Surrogate-model predictions for materials that may not exist (not calculations).

We ran ML-r2SCAN meta-GGA on Co73Nb15Hf12 glass (remark: a learned potential made the glass) and found that its mass per unit volume is 10.03 g cm⁻³.
When amorphous Ge35Ga16Ag7Se42 is calculated with ML-r2SCAN+rVV10 (remark: a learned potential made the glass), the mass per unit volume is 5.24 g cm⁻³.
When amorphous Si50Zn38Ge12 oxide is calculated with ML-r2SCAN+rVV10 (remark: a learned potential made the glass), the mass per unit volume is 3.44 g cm⁻³.
We ran ML-r2SCAN+rVV10 on 88.5HfO2·4.2La2O3·7.3SiO2 glass (remark: a learned potential made the glass) and found that its mass per unit volume is 8.72 g cm⁻³.
When 57SrO·26.6La2O3·16.5ZrO2 glass is calculated with ML-r2SCAN+rVV10 (remark: a learned potential made the glass), the mass per unit volume is 5.29 g cm⁻³.
We ran ML-r2SCAN+rVV10 on Si0.81Al0.19O0.316N1.059 glass (remark: a learned potential made the glass) and found that its mass per unit volume is 2.98 g cm⁻³.
When 58.1WO3·11.7Al2O3·16.8TiO2·13.4ZrO2 glass is calculated with ML-r2SCAN+rVV10 (remark: a learned potential made the glass), the mass per unit volume is 4.98 g cm⁻³.
When Ge41As32Te3S24 glass is calculated with ML-r2SCAN+rVV10 (remark: a learned potential made the glass), the mass per unit volume is 4.42 g cm⁻³.
When amorphous In33Ga29Sn26Fe12 oxide is calculated with ML-r2SCAN+rVV10 (remark: a learned potential made the glass), the mass per unit volume is 6.23 g cm⁻³.
When 83GeO2·12.3In2O3·4.7Ga2O3 glass is calculated with ML-r2SCAN+rVV10 (remark: a learned potential made the glass), the mass per unit volume is 4.68 g cm⁻³.
When amorphous Si81Ni14W5 oxide is calculated with ML-r2SCAN+rVV10 (remark: a learned potential made the glass), the mass per unit volume is 2.67 g cm⁻³.
When Fe69Si31 glass is calculated with ML-r2SCAN meta-GGA (remark: a learned potential made the glass), the mass per unit volume is 6.67 g cm⁻³.